# Machine-learning estimates for known or invented materials

When the HfSn/Si(100) metal-semiconductor junction, with interfacial Ga is calculated with ML-r2SCAN meta-GGA, the γ_int is 0.57 J/m^2. When the (112) surface of Ta3Pt2Si2C3 (I4/mmm) is calculated with ML-r2SCAN meta-GGA, the work function Φ is 4.36 eV. We ran ML-r2SCAN with HSE06 band edges on a Hᵢ center in O3 Sn1 Zn1 (No. 148) (at the allowed chemical potentials that minimize its formation energy) (remark: further charges may be stable) and found that its defect formation energy with EF halfway between the VBM and CBM is -0.42 eV. When Hf1 In2 Y1 (No. 47) is calculated with ML-r2SCAN meta-GGA, the Drude plasma energy ħΩ_p is 4.09 eV. When Ge1 Ti2 (No. 194) is calculated with ML-r2SCAN+rVV10, quasi-harmonic to first order, the mean linear thermal expansion coefficient at 300 K from r2SCAN is 8.9 10⁻⁶/K. When Ni(001) on SiC(11−20) (4H structure) is calculated with ML-r2SCAN+rVV10 with HSE06 band edges, the barrier height ΦBn is 1.63 eV. We ran ML-HSE06 + SOC on In0.1875Al0.25Ga0.5625As/In0.4375Ga0.5625P on AlAs(110) (remark: this method failed a lab check) and found that its valence band discontinuity ΔEv (positive if higher in the first layer) is 0.41 eV. We ran ML-HSE06 + SOC on the In₀.₁₈₇₅Al₀.₇₅Ga₀.₀₆₂₅N/Mg₀.₃₇₅Cd₀.₀₆₂₅Zn₀.₅₆₂₅O interface, (0001) orientation, at the in-plane lattice constant of In₀.₁₂₅Ga₀.₈₇₅N (remark: this method failed a lab check) and found that its valence band discontinuity ΔEv (positive if higher in the first layer) is -0.02 eV. When Al6 O13 Pb4 (No. 217) is calculated with ML-r2SCAN meta-GGA, the CBM effective mass is 0.65 m₀. We ran ML-r2SCAN+rVV10 on trigonal Sb₂Te(0001) on a hcp Tl(0001) substrate (remark: this method failed a lab check) and found that its W_sep is 0.59 J/m^2. When the (3-1-21) face of H6 K2 S6 Sn1 (No. 148) (from the bulk band edges) is calculated with ML-HSE06 hybrid DFT, the valence band maximum below the vacuum level is 6.08 eV. When the 1L-PbI₂/Ir(100) interface is calculated with ML-r2SCAN+rVV10, the work per unit area to rigidly separate the interface is 1.65 J/m^2. When As3 Hf1 Pd2 Sc1 (No. 11) is calculated with ML-r2SCAN meta-GGA, the bulk modulus K is 115 GPa. We ran ML-r2SCAN meta-GGA on As12 Ba9 Pd16 Pt12 W2 (No. 8) and found that its predicted band gap Eg is 0.00 eV. When a-(TeO₂)₀.₅₉₅(BaO)₀.₃₂₄(Al₂O₃)₀.₀₈₁ is calculated with ML-r2SCAN with HSE06's shift (remark: a learned potential made the glass; this method failed a lab check), the predicted Tauc optical gap is 3.83 eV. When the (10-12) face of O2 Rb1 Sb1 (No. 152) (from the bulk band edges) is calculated with ML-HSE06 hybrid DFT, the valence band maximum below the vacuum level is 4.87 eV. When C₁₂H₁₄N₆O (No. 9) is calculated with ML-r2SCAN+rVV10, the shear modulus of elasticity is 5.4 GPa. When Au15 Cd4 P4 Pd5 (No. 164) is calculated with ML-PBEsol + SOC, the electrical resistivity at 300 K is 30.3 μΩ·cm. We ran ML-r2SCAN meta-GGA on Zn5Ca (C2/m) and found that its shear modulus of elasticity is 32.7 GPa. We ran ML-HSE06 hybrid DFT on amorphous Si0.6Al0.29Sr0.11OxNy (N/(N+O) = 0.18) (remark: a learned potential made the glass) and found that its predicted Eg including tail states is 4.68 eV. We ran ML-r2SCAN and r2SCAN+rVV10 on K3CuSi2P12 (Fddd) and found that its εs is 9.3. We ran ML-r2SCAN meta-GGA on the (210) face of Au5 Bi3 La2 (No. 72) and found that its work function Φ is 3.93 eV. We ran ML-r2SCAN+rVV10 on Sr6RhSb2 (P-62m) and found that its ΔEf is -0.73 eV/atom. When amorphous Ti59Mo25Pd16 is calculated with ML-r2SCAN meta-GGA (remark: a learned potential made the glass; the modulus is about 15% above a fully relaxed glass's), the tensile modulus is 103 GPa.